Values estimated by a neural network for possibly hypothetical materials (not simulated directly).

Crystal; Symmetry; Theory; Remark; Result
CuReRh2; P4/mmm; ML-r²SCAN; -; C44 160.7 GPa
BBaN3Sr2; P4/mmm; ML-r2SCAN shifted to the HSE06 gap; -; zero-frequency electronic refractive index 2.27
CaCrN3; I41/a; ML-r²SCAN; -; cohesive energy E_c 4.69 eV per atom
Mg6AlSi2; Immm; ML-r²SCAN; -; figure of merit ρλ along the optimal transport axis 17.0 ×10⁻¹⁶ Ω m²
Cs2F7FrMg2; I4/mmm; ML-r2SCAN+SOC; -; spin splitting Δ_CB 0.0 meV
K6ZnSe4; P63mc; ML-r2SCAN+rVV10 shifted to the HSE06 gap; -; optical constant n at 589 nm 2.07
PtIn2/AlGaN2(000-1) Schottky junction; -; ML-r2SCAN with HSE06 band edges; this method failed a lab check; p-type SBH 1.28 eV
Mg4O4S5ThY2; P-4m2; ML-DD-r2SCANH with spin-orbit coupling; -; offset of the lowest direct gap above the band gap computed with DD-r²SCANH 0.007 eV